Throughout this document, values are a machine-learned model's estimates of what the named functional would produce, not calculations or measurements. Some random noise has been added.

Within the ML-predicted r2SCAN approximation, the segregation energy per atom (most stable interface position minus a position inside the semiconductor) for the Be-on-Si substitution placed at the ScPd2Ga-on-Si(001) interface (remark: an idealized interface) takes the value -1.9 eV.
Evaluating the separation energy per unit area (after relaxation, impurity kept on the side that minimizes the energy) for Ag(001) deposited over C at 1/3 monolayer coverage on TiN(110) (remark: not checked against measurements) with ML-predicted r2SCAN gives 1.4 J/m^2.
Result for the Ir(111)/VN(001) stack with O at 8.7 atoms per nm² between the layers (remark: not checked against measurements), ML-predicted r2SCAN level, relaxed film-substrate work of separation: 0.6 J/m^2.
If ML-predicted r2SCAN+rVV10 is used for NiAl(110) in contact with Ni2Si(210) across an interface containing 9.7e14 atoms/cm² of Ti (remark: this method has passed no lab check, and failed one on pairs that react), the resulting relaxed film-substrate work of separation is 4.1 J/m^2.
For the Ag interstitial attached to a complex of one vacancy and three Be on adjoining lattice sites in diamond cubic Si (Fd-3m) (remark: all defects neutral), the ML-predicted HSE06 stepwise interstitial binding energy is 3.7 eV.
What does ML-predicted HSE06 give for the binding energy (positive if they attract) (between neutral defects) of the P_Ge–C_i center in zinc-blende Si0.5Ge0.5 (an ordered alloy)? about 1.74 eV.
When an interface holding H at an areal density of 13.6 nm^-2 between W(110) and LaAlO3(11-20) (remark: not checked against measurements) is treated with ML-predicted r2SCAN, the relaxed work of separation is 0.5 J/m^2.
What does ML-predicted HSE06 give for the association energy for neutral pair from neutral constituents (energy released on pairing) of a Fe_W-Ru_i pair in 2H-WSe2? 2.4 eV.
Method: ML-predicted r2SCAN; property: relaxed separation energy per unit area; structure: the Ag(001)/TaSi2(11-21) interface with 6.9 Mg atoms per square nanometre (remark: not checked against measurements); value: 1.9 J/m^2.
Using ML-predicted HSE06, we find that the E_b for neutral defects (positive = bound) for Al on Ge's site next to S on Ge's site in zinc-blende SiGe (F-43m, an ordered alloy) is 1.0 eV.
